Surrogate-model predictions for possibly hypothetical materials

Within ML-r2SCAN with HSE06's shift, amorphous Ta58Pd22Hf20 oxide (remark: a learned potential made the glass; this method failed a lab check) is found to have an estimated Tauc gap of 4.10 eV.
The (10-1) surface plane of GdAc$_3$S$_6$ (P2$_1$/m, no. 11) was studied in ML-r2SCAN+rVV10, where its ionization energy equals 5.38 eV.
LaCu$_3$Se$_6$ (I4$_1$/acd, no. 142) was studied in ML-r2SCAN meta-GGA, where its estimated band gap equals 0.00 eV.
Within ML-r2SCAN meta-GGA, glassy MgO-SiO$_2$-Ta$_2$O$_5$ (47.4 mol% SiO$_2$ and 3.1 mol% Ta$_2$O$_5$, balance MgO) (remark: a learned potential made the glass) is found to have a formation energy of -2.93 eV/atom.
P substituting for O in Ra$_3$Dy$_2$O$_6$ (I4/mmm, no. 139) was studied in an ML model of the study of a defect (r2SCAN, against HSE06's band edges) (remark: further charges may be stable), where its defect's formation energy in mid-gap, under the growth that favours it equals 2.43 eV.
Within ML-r2SCAN with HSE06's shift, glassy SnO$_2$-ZrO$_2$-ZnO-In$_2$O$_3$ (30.1 mol% ZrO$_2$, 18.3 mol% ZnO and 7.5 mol% In$_2$O$_3$, balance SnO$_2$) (remark: a learned potential made the glass; this method failed a lab check) is found to have an estimated Tauc gap of 3.21 eV.
Within ML-r2SCAN+rVV10, glassy B$_2$O$_3$-SiO$_2$-Al$_2$O$_3$ (34.8 mol% B$_2$O$_3$ and 7.1 mol% Al$_2$O$_3$, balance SiO$_2$) (remark: a learned potential made the glass) is found to have a density of 2.06 g/cm³.
The (110) surface plane of Ag$_2$TeO$_5$ (Im-3, no. 204) was studied in ML-r2SCAN meta-GGA, where its work function equals 6.37 eV.
A single As ↔ Cu site swap in Rh$_2$CuAs (I4/mmm, no. 139) (charge: 0) was studied in ML-r2SCAN meta-GGA, where its energy to exchange two nearby atoms equals 1.56 eV.
Within ML-r2SCAN meta-GGA, Sc$_6$Zn$_6$Ga$_2$NiPt$_3$ (P-62m, no. 189) is found to have an estimated band gap of 0.00 eV.
Cr9RhB6 (I4/m) was studied in ML-r2SCAN meta-GGA, where its plasma frequency equals 1.90 eV.
Within ML-r2SCAN+U, YNiWO$_5$ (C2/m, no. 12) is found to have a formation energy of -2.48 eV per atom.